Learned estimates of DFT results for known or invented materials:

1. amorphous Hf₀.₈₈W₀.₁₂O₂.₁₂: ML-r2SCAN+rVV10 (remark: a learned potential made the glass) formation energy -3.48 eV/atom